A fitted model's guesses for known or invented materials (not first-principles results).

According to ML-r2SCAN+U on a learned potential's paths, O vacancy (V_O) diffusion in RuO2 (No. 62) (ion charge: 2, path: the easiest) has a migration energy of 1.19 eV.
At the ML-DFT (r2SCAN) level, In and Al on each other's sites in InNi4Al (No. 216) (charge: 0) shows a close anti-site pair energy of 0.02 eV.